Within ML-PBEsol + SOC, YPt3 (Pm-3m) is found to have a room-temperature resistivity of 15.2 μΩ cm.
Within ML-r2SCAN meta-GGA, orthorhombic FrTa2Rh4 (Imm2, no. 44) is found to have an enthalpy of formation of -0.32 eV/atom.
Within ML-r2SCAN meta-GGA, monoclinic Ba3BiPbO4 (C2/m, no. 12) is found to have an enthalpy of formation of -2.12 eV/atom.
The (011) surface plane of monoclinic MnNiSi2 (P21, no. 4) was studied in ML-RPBE, where its RPBE ΔE_ads(*H) equals -0.12 eV.
The (10-10) surface of Mn3NiSi4 (R3) was studied in ML-RPBE, where its RPBE ΔE_ads(*N) equals -0.22 eV.
Within ML-r2SCAN with hybrid band edges, amorphous Hf0.7Sr0.3O1.7 on SiGe (remark: a learned potential made the glass; this method failed a lab check) is found to have a conduction band offset (insulator relative to the semiconductor) of 2.14 eV.
Within ML-r2SCAN meta-GGA, a niobium carbide contact to zinc sulfide (001) is found to have an interface energy of 0.37 J/m^2.
Within ML-r2SCAN meta-GGA, non-crystalline silicon tantalum magnesium oxynitride (Ta/(Si+Ta+Mg) = 0.09, Mg/(Si+Ta+Mg) = 0.06, N/(N+O) = 0.39) (remark: a learned potential made the glass) is found to have a predicted electronic band gap taking tail states into account of 2.54 eV.
Within ML-r2SCAN meta-GGA, crystalline Au3Cu on amorphous ZrO2 (remark: a learned potential made the glass) is found to have a work of separation with slabs frozen at the interface geometry of 0.56 J/m^2.
Within ML-r2SCAN with HSE06 band edges, tungsten substituting for tantalum in monoclinic RbTaO3 (C2/m, no. 12) (remark: further charges may be stable) is found to have an acceptor ionization energy (-/0) of 4.81 eV.
Within ML-HSE06 hybrid DFT, fluorine substituting for sulfur in monoclinic SiSeS (P21/c, no. 14) (remark: further charges may be stable) is found to have an E(0/+) - E_VBM of 1.62 eV.
The (100) surface plane of tetragonal RbBaScMoO6 (P4/nmm, no. 129) was studied in ML-r2SCAN meta-GGA, where its VBM depth below vacuum equals 4.74 eV.
Within ML-r2SCAN meta-GGA, a neutral iron-site vacancy in tetragonal FeCo (P4mm, no. 99) (at the Fe-rich extreme) is found to have a formation enthalpy of 2.12 eV.
trigonal K2Na3Zn5Bi5H30 (P31, no. 144) was studied in ML-r2SCAN meta-GGA, where its m_e* equals 0.79 mₑ.
Within ML-r2SCAN meta-GGA, a scandium antimonide contact to germanium (001) is found to have an interface energy of 0.61 J/m^2.
amorphous Ga83Li12Ni5 oxide was studied in ML-r2SCAN+rVV10 (remark: a learned potential made the glass), where its elastic modulus (E) equals 109 GPa.